Machine-learning estimates, not calculations

## P6<sub>3</sub>/mmc NiAs(10-11) with an I4<sub>1</sub>md NbP(001) overlayer
estimated r2SCAN+rVV10 results
work of separation: 3.72 J/m²

## Fm-3m TiC(100) on Pm-3m TbHg(110)
estimated r2SCAN+rVV10 results
work of separation: 2.39 J/m²

## Fm-3m Ag(110) with a Cmce CoGe<sub>2</sub>(110) overlayer
estimated r2SCAN+rVV10 results
work of separation: 2.06 J/m²

## P6<sub>3</sub>/mmc MnAs(10-10) with a Fm-3m Rh(100) overlayer
estimated r2SCAN+rVV10 results
work of separation: 3.32 J/m²